formula; symmetry; functional; imaginary dielectric function ε_2 (interband only) at 3 eV
FePd3B; Pm-3m; ML-DFT (r2SCAN); 11.4
HfTiZn2; Cmcm; ML-DFT (r2SCAN); 13.0
Rh4Pt5Ag; P4/mmm; ML-DFT (r2SCAN); 13.1
Sc3Mn3Cr6Pd8Pt4; P1; ML-DFT (r2SCAN); 16.4
Li3Au4In; I4/mmm; ML-DFT (r2SCAN); 3.99
TaNi3Se4; P-43m; ML-DFT (r2SCAN); 6.51
Sc8GeAs3Te4; R-3m; ML-r²SCAN+rVV10; 9.3
Y4Sc3Ga; Pmm2; ML-DFT (r2SCAN); 9.6
Sc3Co2Pd; P4/mmm; ML-DFT (r2SCAN); 13.3
Sr2Ga2Zn3; C2/m; ML-DFT (r2SCAN); 11.5
V4FeIn3; Pmmm; ML-DFT (r2SCAN); 19.7
Ca3Mg7Mn12Cu6Pt4; I4/mmm; ML-DFT (r2SCAN); 10.2
Au8Sn; I4/mmm; ML-DFT (r2SCAN); 8.3
TiPdPtMg; I-4m2; ML-DFT (r2SCAN); 15.9
AgCoPdS4; Imma; ML-DFT (r2SCAN); 12.1
Y2Ni2Sn; Cmmm; ML-DFT (r2SCAN); 12.2
ScIr7; Fm-3m; ML-DFT (r2SCAN); 17.1
BiNbS2; R-3m; ML-DFT (r2SCAN); 6.27
Ca2Pt3InP4; P-4m2; ML-DFT (r2SCAN); 11.5
LaW4B; P6/mmm; ML-DFT (r2SCAN); 18.8
AuSn2Zn; Pmm2; ML-DFT (r2SCAN); 10.7
Ni4Si3S; Pmm2; ML-DFT (r2SCAN); 11.7
Sc5NbFe6; Immm; ML-DFT (r2SCAN); 13.9
CuTe (cupric telluride); P4/nmm; ML-r²SCAN+rVV10; 2.53